ML-r2SCAN with HSE06's shift predicts that non-crystalline Si0.607B0.393:H (44 at.% H, 1.761 g/cc) (remark: a learned potential made the glass; this method failed a lab check) has a n at 633 nm of 2.81.